Estimates from a network trained on simulations

Crystal	Functional	Remark	Work of separation [J m-2]
Ag$_{3}$Sn(001) [Pmmn] grown on SrGa$_{2}$Te$_{4}$(010) [Cccm]	ML-r²SCAN+rVV10	this method failed a lab check	0.52
Fm-3m Co(111) on R-3m MgB9N(0001)	ML-r²SCAN+rVV10	this method failed a lab check	3.82
Im-3m Ta(100) on P-4m2 InGaP2(112) [zincblende (110)]	ML-r²SCAN+rVV10	this method failed a lab check	3.23
YSi$_{2}$(101) [I4$_{1}$/amd] grown on ZrSe$_{3}$(001) [P2$_{1}$/m]	ML-r²SCAN+rVV10	this method failed a lab check	1.13
MnGa(001) [P4/mmm] grown on Hf$_{2}$S(0001) [P6$_{3}$/mmc]	ML-r²SCAN+rVV10	this method failed a lab check	4.04
SnO$_{2}$(110) [P4$_{2}$/mnm] grown on CuGaSe$_{2}$(101) [I-42d]	ML-r²SCAN+rVV10	this method failed a lab check	0.94
AlTi$_{4}$N$_{3}$(0001) [P6$_{3}$/mmc] grown on WC(10-10) [P-6m2], coincidence cell 3	ML-r²SCAN+rVV10	this method failed a lab check	6.31
Hf$_{3}$Al$_{3}$C$_{5}$(0001) [P6$_{3}$/mmc] grown on PbTiO$_{3}$(100) [P4mm]	ML-r²SCAN+rVV10	this method failed a lab check	2.65
TaS$_{2}$(0001) [P6$_{3}$/mmc] grown on RuAl$_{2}$(001) [Fddd]	ML-r²SCAN+rVV10	this method failed a lab check	1.59
PdTe(10-10) [P6$_{3}$/mmc] grown on XeF$_{2}$(101) [I4/mmm], coincidence cell 2	ML-r²SCAN+rVV10	this method failed a lab check	0.43
Pt$_{3}$Ge(101) [I4/mcm] grown on Cu(111) [Fm-3m]	ML-r²SCAN+rVV10	this method failed a lab check	3.36
ZnTe(110) [F-43m] grown on MgGeP$_{2}$(001) [I-42d]	ML-r²SCAN+rVV10	this method failed a lab check	0.82
Pnnm Pd2B(010) on P6/mmm ZrB2(10-11)	ML-r²SCAN+rVV10	this method failed a lab check	3.11
I4/mmm MoSi2(101) on Fm-3m MnS(100)	ML-r²SCAN+rVV10	this method failed a lab check	1.08
AlF$_{3}$(11-20) [R-3c] grown on Si$_{2}$N$_{2}$O(010) [Cmc2$_{1}$]	ML-r²SCAN+rVV10	this method failed a lab check	2.04
Cu$_{2}$CdSiTe$_{4}$(103) [I-42m] grown on HoSe$_{3}$(101) [P2$_{1}$/m]	ML-r²SCAN+rVV10	this method failed a lab check	0.53
CoPt(101) [P4/mmm] grown on Ga$_{2}$O$_{3}$(100) [C2/m]	ML-r²SCAN+rVV10	this method failed a lab check	1.11
P42/mnm RuO2(100) on R-3m PtCoO2(01-12)	ML-r²SCAN+rVV10	this method failed a lab check	1.85
BaTe(100) [Fm-3m] grown on GeSe(100) [Pnma]	ML-r²SCAN+rVV10	this method failed a lab check	0.43
KPrS$_{2}$(0001) [R-3m] grown on CsHoO$_{2}$(0001) [R-3m]	ML-r²SCAN+rVV10	this method failed a lab check	1.01
CoPt(100) [P4/mmm] grown on Ba$_{3}$V$_{2}$O$_{8}$(0001) [R-3m]	ML-r²SCAN+rVV10	this method failed a lab check	1.00
Ni(100) [Fm-3m] grown on CsPbBr$_{3}$(010) [Pnma]	ML-r²SCAN+rVV10	this method failed a lab check	1.32
Ba$_{4}$As$_{2}$O(001) [I4/mmm] grown on BeS(110) [F-43m], coincidence cell 2	ML-r²SCAN+rVV10	this method failed a lab check	0.43
Na$_{3}$OCl(100) [Pm-3m] grown on LaP(100) [Fm-3m]	ML-r²SCAN+rVV10	this method failed a lab check	1.10